Estimated by a model fitted to DFT

| formula | case | method | result |
|---|---|---|---|
| low quartz (SiO2) | Y on Si's site next to interstitial Na | ML-HSE06 | complex binding energy, Y_Si(-1) + Na_i(+1) → Y_Si–Na_i(0) 1.41 eV |
| rutile TiO2 | first-neighbour pair formed by F at a site normally held by O and Li on the Ti sublattice | estimated HSE06 | association energy for F_O(+1) + Li_Ti(-1) + h⁺ → F_O–Li_Ti(+1) 0.53 eV |
| cubic BAs | Sr substituting for B as a nearest neighbour of a single N atom replacing As | ML-HSE06 | binding energy with pair and constituents neutral 1.82 eV |
| β-Si3N4 | Cd occupying one Si site immediately neighbouring Mg at a site normally held by Si | surrogate HSE06 | binding energy of the neutral pair 1.14 eV |